Estimated by a model fitted to DFT

When a film of Fd$\bar{3}$m HfW$_{2}$ (111) on P3$_{1}$21 IrGe$_{4}$ (0001) is calculated with estimated r²SCAN+rVV10, the work of separation is 4.56 J/m².